Surrogate-model predictions

{"formula": "RuGa₂(010)/CaMg₂Bi₂(10-11)", "xc": "ML-predicted r²SCAN+rVV10", "work of interfacial separation [J/m2]": 1.4}
{"formula": "NdCd(100)/LaBi(100)", "xc": "ML-predicted r²SCAN+rVV10", "work of interfacial separation [J/m2]": 1.3}